- Al3SbP2 in Cmc21, (110) surface, from the bulk band edges: ML-HSE06 hybrid DFT ionization energy 5.69 eV
- YBiO$_2$S in P2$_1$/m, #11, (111) slab, from the bulk band edges: ML-r2SCAN meta-GGA ionization energy 5.43 eV
- Ba$_3$Pa$_6$Si$_4$O$_{26}$ in P-62m, #189, (11-21) slab, from the bulk band edges: ML-HSE06 hybrid DFT ionization energy 7.45 eV
- Sr$_2$Ta$_2$O$_7$ in C2/m, #12, (021) slab, from the bulk band edges: ML-HSE06 hybrid DFT ionization energy 8.07 eV
- AsV$_3$O$_{10}$ in P-4m2, #115, (001) slab, from the bulk band edges: ML-r2SCAN+rVV10 ionization energy 7.83 eV
- Sr$_2$Ca$_2$Bi$_2$O in I4/mmm, #139, (100) slab, from the bulk band edges: ML-HSE06 hybrid DFT ionization energy 3.58 eV
- Na2LiPaS4 in P2/m, (110) surface, from the bulk band edges: ML-HSE06 hybrid DFT ionization energy 5.84 eV
- ordered Zn$_{0.5}$Cd$_{0.5}$O in R-3m, #166, (01-12) slab, from the bulk band edges: ML-HSE06 hybrid DFT ionization energy 6.51 eV
- Sr3Sc4O9 in R-3, (0001) surface, from the bulk band edges: ML-HSE06 hybrid DFT ionization energy 2.92 eV
- Rb$_2$TeBr$_6$ in Fm-3m, #225, (110) slab, from the bulk band edges: ML-HSE06 hybrid DFT ionization energy 6.76 eV
- KUSi$_2$O$_7$ in P4/mbm, #127, (211) slab, from the bulk band edges: ML-HSE06 hybrid DFT ionization energy 6.84 eV
- RbScS$_2$ in R-3m, #166, (10-11) slab, from the bulk band edges: ML-HSE06 hybrid DFT ionization energy 4.52 eV
- C17H17BrO4 in P-1, (010) surface, from the bulk band edges: ML-r2SCAN+rVV10 ionization energy 5.37 eV
- ordered LiIn$_{0.5}$Al$_{0.5}$Te$_2$ in I-4, #82, (101) slab, from the bulk band edges: ML-r2SCAN+rVV10 ionization energy 5.72 eV
- CuAl$_3$O$_5$ in Cm, #8, (11-1) slab, from the bulk band edges: ML-HSE06 hybrid DFT ionization energy 5.93 eV
- Ba$_5$Lu$_6$ScGaO$_{17}$ in P-1, #2, (01-1) slab, from the bulk band edges: ML-r2SCAN meta-GGA ionization energy 4.64 eV
- Pb$_3$V$_2$O$_9$ in C2/c, #15, (10-1) slab, from the bulk band edges: ML-r2SCAN+U ionization energy 6.67 eV
- Ba8Al10S5(BS3)12 in P-1, (010) surface, from the bulk band edges: ML-HSE06 hybrid DFT ionization energy 6.04 eV
- AuSbSe in C2/c, #15, (20-3) slab, from the bulk band edges: ML-r2SCAN+rVV10 ionization energy 5.08 eV
- Dy$_3$(SeO$_3$)$_4$F in R-3m, #166, (10-17) slab, from the bulk band edges: ML-HSE06 hybrid DFT (remark: 4f levels left out) ionization energy 7.55 eV
- MgGeO3 in Pnma, (001) surface, from the bulk band edges: ML-r2SCAN meta-GGA ionization energy 7.57 eV
- Sc2S3 in R-3c, (01-12) surface, from the bulk band edges: ML-r2SCAN meta-GGA ionization energy 5.96 eV
- Al$_2$SiO$_5$ in R32, #155, (0001) slab, from the bulk band edges: ML-HSE06 hybrid DFT ionization energy 7.87 eV
- SrCrO$_4$ in Cmcm, #63, (010) slab, from the bulk band edges: ML-r2SCAN+U ionization energy 7.93 eV
- Li$_3$Y$_3$SiPdSe$_9$ in C2, #5, (30-1) slab, from the bulk band edges: ML-r2SCAN meta-GGA ionization energy 5.67 eV
- Ca$_2$VN$_3$ in C2/c, #15, (010) slab, from the bulk band edges: ML-HSE06 hybrid DFT ionization energy 3.06 eV
- GeAs$_2$Te$_4$ in R-3m, #166, (11-23) slab, from the bulk band edges: ML-r2SCAN+rVV10 ionization energy 4.62 eV
- AgCNH$_2$S$_2$ in I-42d, #122, (110) slab, from the bulk band edges: ML-r2SCAN meta-GGA ionization energy 5.75 eV
- Ga$_3$Si$_3$B$_5$O$_{18}$ in P1, #1, (010) slab, from the bulk band edges: ML-HSE06 hybrid DFT ionization energy 9.37 eV
- OsOCl$_3$ in P4$_2$/mnm, #136, (201) slab, from the bulk band edges: ML-r2SCAN meta-GGA ionization energy 6.78 eV
- Mg2SiO4 in Pnma, (010) surface, from the bulk band edges: ML-r2SCAN meta-GGA ionization energy 7.01 eV
- YCrN$_3$ in P4/m, #83, (100) slab, from the bulk band edges: ML-HSE06 hybrid DFT ionization energy 5.42 eV